Estimated by a model fitted to DFT

Crystal & Space group & System & Functional & Remark & Result \\
\hline
ZrSiO4 & I41/amd & Al migration by the interstitial mechanism, zircon-type, charge +1 & surrogate DFT-r2SCAN & - & migration barrier 1.2 eV \\
wurtzite AlN & P63mc & Mg on Al's site next to Sn on Al's site & ML-estimated DFT-HSE06 & shallow levels aren't counted & transition level below conduction band (0/-2) 0.64 eV \\
hexagonal La2O3 & P-3m1 & S on O's site next to Si on La's site & estimated DFT-HSE06 & - & binding energy (positive if they attract) (between neutral defects) 0.95 eV \\
bixbyite In2O3 & Ia-3 & Ca on In's site next to Na on In's site & ML-predicted DFT-HSE06 & - & binding energy (positive if they attract) (Ca_In(-1) + Na_In(-1) → Ca_In–Na_In(-2)) 0.05 eV \\
tetragonal hafnium orthosilicate & #141 & interstitial molybdenum diffusion, zircon-type, q = +6 & surrogate DFT-r2SCAN & - & migration barrier 1.39 eV \\
β-gallia & - & complex formed by iron substituting for gallium and vanadium in an interstitial position & estimated DFT-HSE06 & - & binding energy (positive if they attract) (Fe_Ga(0) + vanadium_i(+3) → Fe_Ga–vanadium_i(+3)) 0 eV \\
cubic carbon & #227 & bismuth–tin complex (Bi_C–Sn_C) & ML-estimated DFT-HSE06 & - & binding energy (positive if they attract) (Bi_C(0) + Sn_C(0) → Bi_C–Sn_C(0)) -1.32 eV \\
monoclinic hafnium dioxide & #14 & interstitial palladium diffusion, monoclinic, q = +4 & estimated DFT-r2SCAN & - & migration barrier 3.56 eV \\
magnesia & - & scandium–tellurium complex (Sc_Mg–Te_O) & ML-estimated DFT-HSE06 & - & binding energy (positive if they attract) (Sc_Mg(+1) + Te_O(+1) → Sc_Mg–Te_O(+2)) -0.26 eV \\
4H-silicon carbide & - & silicon–nickel complex (Si_C–Ni_i) & ML-predicted DFT-HSE06 & - & binding energy (positive if they attract) (Si_C(0) + Ni_i(+1) → Si_C–Ni_i(+1)) 0.75 eV \\
monoclinic zirconium oxide & - & barium–carbon complex (Ba_Zr–C_i) & ML-estimated DFT-HSE06 & - & binding energy (positive if they attract) (Ba_Zr(-2) + C_i(-1) → Ba_Zr–C_i(-3)) 0.11 eV \\
rhombohedral yttrium oxyfluoride & #166 & interstitial chromium diffusion, rhombohedral, q = +2 & ML-DFT-HSE06 & - & migration barrier 2.12 eV \\
wurtzite ZnO & P63mc & Li on Zn's site next to Ni on Zn's site & ML-estimated DFT-HSE06 & - & binding energy (positive if they attract) (Li_Zn(-1) + Ni_Zn(+1) → Li_Zn–Ni_Zn(0)) 0.6 eV \\
gallium(III) phosphide & - & silver–niobium complex (Ag_Ga–Nb_Ga) & surrogate DFT-HSE06 & - & binding energy (positive if they attract) (Fermi level at the valence band's top) 0.51 eV \\
cubic yttrium(III) oxide & #206 & chlorine–silicon complex (Cl_O–Si_O) & estimated DFT-HSE06 & - & binding energy (positive if they attract) (Cl_O(0) + Si_O(-2) → Cl_O–Si_O(-2)) 0.67 eV \\
zinc-blende CdTe & F-43m & I on Te's site next to interstitial N & surrogate DFT-HSE06 & shallow levels aren't counted & transition level above valence band (+2/+1) 0.07 eV \\